Machine-learning estimates, not calculations

We ran estimated r2SCAN+rVV10 on hexagonal Ru (10-11)/hexagonal LaGa₂ (10-11) and found that its ideal work of separation is 3.3 J m⁻². When cubic RuAl (111)/hexagonal LaGa₂ (0001) is calculated with estimated r2SCAN+rVV10, the ideal work of separation is 4.9 J m⁻². We ran estimated r2SCAN+rVV10 on orthorhombic ZrSi (001)/rhombohedral LaSb₅O₁₂ (10-14) (remark: this method failed a lab check: work of separation) and found that its ideal work of separation is 2.5 J m⁻². We ran estimated r2SCAN+rVV10 on tetragonal LuPO₄ (110)/hexagonal MoSe₂ (0001) and found that its ideal work of separation is 0.3 J m⁻². When cubic LaS (100)/tetragonal CdGeAs₂ (100) is calculated with estimated r2SCAN+rVV10 (remark: this method failed a lab check: work of separation), the ideal work of separation is 1.4 J m⁻². We ran estimated r2SCAN+rVV10 on hcp Os (10-11)/rhombohedral Ni₃C (01-12) and found that its ideal work of separation is 5 J m⁻². When hexagonal Ti (10-10)/rhombohedral Bi (01-15) is calculated with estimated r2SCAN+rVV10, the ideal work of separation is 2.4 J m⁻². When hexagonal AlB₂ (0001)/ferroelectric orthorhombic ZrO₂ (110) is calculated with estimated r2SCAN+rVV10 (remark: this method failed a lab check: work of separation), the ideal work of separation is 1.5 J m⁻². We ran estimated r2SCAN+rVV10 on cubic MgS (100)/tetragonal ZnGeP₂ (100) and found that its ideal work of separation is 0.8 J m⁻². When Co (0001)/IrO₂ (110) is calculated with estimated r2SCAN+rVV10 (remark: this method has passed no lab check, and failed one on pairs that react), the ideal work of separation is 3 J m⁻². When P-4m2 CdZnTe2(001) [zincblende (100)] on I4/mmm Ba2ZrO4(001) is calculated with estimated r2SCAN+rVV10, the ideal work of separation is 0.5 J m⁻². We ran estimated r2SCAN+rVV10 on Pm-3m LaCd(100) on Pm-3n V3Sn(100) and found that its ideal work of separation is 2.6 J m⁻². When CuPd (110)/Li₃PO₄ (010) is calculated with estimated r2SCAN+rVV10 (remark: this method failed a lab check: a work of adhesion's change between two substrates), the ideal work of separation is 0.8 J m⁻². When rutile RuO₂ (110)/monoclinic InTaO₄ (11-1) is calculated with estimated r2SCAN+rVV10 (remark: this method failed a lab check: work of separation), the ideal work of separation is 0.8 J m⁻². We ran estimated r2SCAN+rVV10 on hexagonal Mg (0001)/cubic CdTe (100) (remark: this method failed a lab check: work of separation) and found that its ideal work of separation is 0.6 J m⁻². When fcc Pt (100)/NiAs-type RhTe (10-11) is calculated with estimated r2SCAN+rVV10, the ideal work of separation is 2.8 J m⁻². We ran estimated r2SCAN+rVV10 on β-Ta₂N (0001)/trigonal SrGeTeO₆ (11-20) (remark: this method failed a lab check: work of separation) and found that its ideal work of separation is 5.2 J m⁻². We ran estimated r2SCAN+rVV10 on Amm2 BaTiO3(010) on P42/mnm Bi2MgO6(110) and found that its ideal work of separation is 1.6 J m⁻². We ran estimated r2SCAN+rVV10 on rhombohedral CuInO₂ (11-20)/half-Heusler VFeSb (100) and found that its ideal work of separation is 1.9 J m⁻². We ran estimated r2SCAN+rVV10 on AuCu3-type TmIn₃ (100)/cubic Fe (110) and found that its ideal work of separation is 2.5 J m⁻². When cubic Nb₃Ge (111)/hexagonal CaAgP (0001) is calculated with estimated r2SCAN+rVV10 (remark: this method failed a lab check: work of separation), the ideal work of separation is 1.5 J m⁻². We ran estimated r2SCAN+rVV10 on cubic TaIr₃ (100)/α-Al (111) and found that its ideal work of separation is 5.6 J m⁻². When orthorhombic IrSi (101)/monoclinic GdNbO₄ (110) is calculated with estimated r2SCAN+rVV10 (remark: this method failed a lab check: work of separation), the ideal work of separation is 1.2 J m⁻². When Sr (001)/Ni₂Si (210) is calculated with estimated r2SCAN+rVV10 (remark: this method has passed no lab check, and failed one on pairs that react), the ideal work of separation is 1.9 J m⁻².